HfTi15S32 [R-3m] was studied in ML-r²SCAN, quasi-harmonic to first order, where its average linear CTE at room temperature (r2SCAN) equals 16.9 ×10⁻⁶ K⁻¹. Within ML-r²SCAN, Zn3InGaN4 [P1] is found to have a direction-averaged coefficient of linear thermal expansion (CLTE) at room temperature of 6.7 ×10⁻⁶ K⁻¹. Within ML-r²SCAN, quasi-harmonic to first order, Rh<sub>8</sub>ScY<sub>3</sub> [R3m] is found to have an average linear CTE at room temperature (r2SCAN) of 9.3 ×10⁻⁶ K⁻¹. NiCoZr<sub>4</sub>P<sub>2</sub> [Pm] was studied in ML-r²SCAN, where its direction-averaged coefficient of linear thermal expansion (CLTE) at room temperature equals 8.3 ×10⁻⁶ K⁻¹.